Surrogate-model predictions

Si, gallium-phosphorus pair (Ga$_\text{Si}$–P$_\text{Si}$) by ML-predicted HSE06 => binding energy for E$_F$ at the CBM (isolated defects minus complex) 0.78 eV
4H-SiC, fluorine-germanium pair (F$_\text{Si}$–Ge$_\text{Si}$) by surrogate HSE06 => binding energy for neutral pair from neutral constituents (isolated defects minus complex) 0.31 eV
2H-MoS$_2$, chromium-lithium pair (Cr$_\text{i}$–Li$_\text{i}$) by surrogate HSE06 => binding energy for Cr$_\text{i}^{×}$ + Li$_\text{i}^{•}$ → (Cr$_\text{i}$-Li$_\text{i}$)$^{•}$ (isolated defects minus complex) 0.21 eV
monoclinic HfO$_2$ (P2$_1$/c, monoclinic), fluorine-nickel pair (F$_\text{O}$–Ni$_\text{i}$) by ML-HSE06 => binding energy for F$_\text{O}^{•}$ + Ni$_\text{i}^{•}$ → (F$_\text{O}$-Ni$_\text{i}$)$^{••}$ (isolated defects minus complex) -0.18 eV
2H-WS2 (P63/mmc), Al on W's site next to Te on S's site by ML-HSE06 => binding energy for Al$_\text{W}$′′ + Te$_\text{S}^{×}$ → (Al$_\text{W}$-Te$_\text{S}$)′′ (isolated defects minus complex) 0.21 eV
wurtzite GaN (P63mc), Y on Ga's site next to interstitial Cl by surrogate HSE06 => binding energy for neutral pair from neutral constituents (isolated defects minus complex) 0.47 eV
GaAs, germanium-selenium pair (Ge$_\text{Ga}$–Se$_\text{As}$) by surrogate HSE06 => binding energy for Ge$_\text{Ga}^{•}$ + Se$_\text{As}^{•}$ → (Ge$_\text{Ga}$-Se$_\text{As}$)$^{••}$ (isolated defects minus complex) -0.54 eV
rutile GeO$_2$ (P4$_2$/mnm, tetragonal), boron-nitrogen pair (B$_\text{Ge}$–N$_\text{i}$) by estimated HSE06 => binding energy for neutral pair from neutral constituents (isolated defects minus complex) 2.98 eV